# A fitted model's guesses for possibly hypothetical materials

Crystal & Space group & Case & Functional & Result \\
\hline
aluminum in tungsten at 500 K & - & - & ML-DFT-r2SCAN & intergranular segregation free energy -0.57 eV \\
Cd5TeS4 & P3m1 & (11-20) surface & ML-r²SCAN+rVV10 & γ_surf 0.42 J/m2 \\